Machine-learned estimates follow: all values approximate what the named method would give, and none is a calculation or measurement. Some random noise has been added.

If ML-r2SCAN is used for one B atom in an interstitial position placed at the amorphous Ho2Si2O7-on-Si(001) interface (remark: an idealized interface; a learned potential made the glass), the resulting interface segregation energy (referenced to the dopant inside the semiconductor, negative if the best interface site attracts it) is -5.0 eV.
For Al at an interstitial site at the plane of contact between FeCo2Si and Si(110) (remark: an idealized interface), ML-r2SCAN gives the best-site segregation energy (interface minus semiconductor interior) as -3.8 eV.
At the ML-r2SCAN level, the dopant segregation energy (best interface site relative to the semiconductor interior, negative if the interface is preferred) for Bi at a site normally held by Si at the interface between NbAl3 (D022) and Si(111) (remark: an idealized interface) is about -1.6 eV.
The ML-r2SCAN functional places the segregation energy per atom (most stable interface position minus a position inside the semiconductor) for Ni2Si on Ge(110) with an interstitial Pd atom at the interface (remark: an idealized interface) at -1.4 eV.
ML-r2SCAN | one Pt atom in an interstitial position in the interfacial region of Eu/Si(001) (remark: an idealized interface) | best-site segregation energy | -7.50 eV
Result for an extra O atom between lattice sites located at the Ge(111)/Nb3Ge boundary (remark: an idealized interface), ML-r2SCAN level, segregation energy (minimum dopant energy over interface sites minus its energy within the semiconductor): -1.25 eV.
Property: segregation energy per dopant atom; system: the Cu_i defect at the interface between HfN (rock salt) and Si(110) (remark: an idealized interface); ML-r2SCAN value: about -1.3 eV.
If you need the solute segregation energy (energy with the dopant at its preferred interface site less that with it in the semiconductor) for Be on the Si sublattice placed at the V3Si (A15)-on-Si(110) interface (remark: an idealized interface), ML-r2SCAN gives -1.5 eV.
